Machine-learning estimates for materials that may not exist.

1. monoclinic Mn₉Ru₄Pt₂ (C2/c, No. 15), (110) surface plane: an ML model of the study of adsorption in HSE06+D4 (starting from r2SCAN+rVV10's structures) E_ads(S) from HSE06+D4 -2.7 eV
2. rhombohedral ZnScTe (R3̄m, No. 166), (0001) surface plane: ML-RPBE O adsorption energy (RPBE) 0.6 eV